Estimates for ideal, clean interfaces

estimated r2SCAN+rVV10 predicts that SnNb₂O₆ (100) covered by Pt (111) (remark: this method failed a lab check: work of separation) has a work of separation of 1.5 J/m². estimated r2SCAN+rVV10 predicts that t-ZrO₂ (101) covered by Pd₂Si (0001) (remark: this method failed a lab check: work of separation) has a work of separation of 1.2 J/m². estimated r2SCAN+rVV10 gives F-43m Li2AgSb(100) on P42/mnm SnO2(110) a work of separation of 1.6 J/m². estimated r2SCAN+rVV10 gives Dy (0001) covered by As (0001) a work of separation of 2 J/m². estimated r2SCAN+rVV10 predicts that Im-3m Ta(100) on P42/mnm TiO2(100) (remark: this method failed a lab check: work of separation) has a work of separation of 2.5 J/m². estimated r2SCAN+rVV10 gives monoclinic MoO₂ (10-1) covered by Ir₃Si₄ (100) a work of separation of 2.3 J/m². estimated r2SCAN+rVV10 predicts that P6/mmm VB2(10-12) on Pm-3m Ni3Si(111) has a work of separation of 4.2 J/m². estimated r2SCAN+rVV10 gives Co₂MnAl (100) covered by Ta₂AlC (0001) a work of separation of 5.1 J/m². estimated r2SCAN+rVV10 predicts that Pm-3m VIr3(111) on P63/mcm Ta5N6(0001) has a work of separation of 3.6 J/m². estimated r2SCAN+rVV10 gives AgScO₂ (0001) covered by Ta₂N (0001) (remark: this method failed a lab check: work of separation) a work of separation of 2.6 J/m². estimated r2SCAN+rVV10 predicts that Sc₃InN (111) covered by Ir₄Si₅ (10-1) has a work of separation of 3.3 J/m². estimated r2SCAN+rVV10 gives La(001) on Ca-ended CaZrO3(010) (orthorhombic perovskite structure) (remark: this method failed a lab check: a work of adhesion's change between two substrates) a work of separation of 1.1 J/m². estimated r2SCAN+rVV10 predicts that TiC (100) covered by PaIr₃ (100) has a work of separation of 3.3 J/m². estimated r2SCAN+rVV10 gives the Mg (0001)/Ti-terminated Ti₂SnC (0001) interface (remark: this method has passed no lab check, and failed one on pairs that react) a work of separation of 2.6 J/m². estimated r2SCAN+rVV10 predicts that Pr₂O₂S (0001) covered by AlTi₄N₃ (0001) (remark: this method failed a lab check: work of separation) has a work of separation of 2.1 J/m². estimated r2SCAN+rVV10 gives Im-3m Mo(111) on Pm-3m YPd3(111) a work of separation of 3.3 J/m². estimated r2SCAN+rVV10 predicts that K₂Te (111) covered by HfSiO₄ (100) has a work of separation of 0.3 J/m². estimated r2SCAN+rVV10 predicts that SrNbO₃ (010) covered by ThSe (100) has a work of separation of 2.2 J/m². estimated r2SCAN+rVV10 gives KYS₂ (0001) covered by TbAs (100) (remark: this method failed a lab check: work of separation) a work of separation of 0.3 J/m². estimated r2SCAN+rVV10 predicts that Sb₂Te₃ (0001) covered by TiSi₂ (010) (Fddd) (remark: this method failed a lab check: work of separation) has a work of separation of 0.9 J/m². estimated r2SCAN+rVV10 predicts that FeP₂ (001) covered by tetragonal MoO₂ (101) (remark: this method failed a lab check: work of separation) has a work of separation of 2.6 J/m². estimated r2SCAN+rVV10 predicts that InAs (110) covered by CdSnAs₂ (110) has a work of separation of 1.3 J/m². estimated r2SCAN+rVV10 predicts that P4/nmm ZrSiS(001) on P-3m1 BaMg2Bi2(0001) (remark: this method failed a lab check: work of separation) has a work of separation of 0.5 J/m². estimated r2SCAN+rVV10 gives P42/mnm CrO2(101) on P21/m TaSe3(001) a work of separation of 0.7 J/m².